formula	space group	case	theory	remark	result
PtSnO	R-3m	-	ML-r2SCAN+rVV10	without LO-TO splitting	highest-frequency Γ mode without LO–TO splitting 475 cm⁻¹
PtO2(110) with a Nb3Pt(100) overlayer	-	-	ML-r2SCAN+rVV10	this method failed a lab check	ideal work of separation 5.51 J m-2
RhAl2	Pnma, orthorhombic	neutral V_{Rh} defect, at the Rh-rich extreme	ML-r2SCAN	-	defect formation energy 3.14 eV
TaSiAlOx glass (Ta:Si:Al = 44:31:25)	-	-	ML-HSE06	a learned potential made the glass	estimated electronic band gap taking tail states into account 4.86 eV
Rh on F-terminated diamond(111)	-	-	ML-r2SCAN	-	interface energy -3.17 J m-2
BaMg2P2(0001)/Li2AgSb(110), coincidence cell 2	-	-	ML-r2SCAN+rVV10 with HSE06 band edges	-	hole barrier from the film into the substrate -1.62 eV
(103)-oriented Li4Tm2MgSiO8 surface	P-42m, tetragonal	-	ML-r2SCAN	-	γ_surf 1.24 J m-2
ZnSnGeOx glass (Zn:Sn:Ge = 63:21:16)	-	-	ML-r2SCAN	a learned potential made the glass	static k value 13.0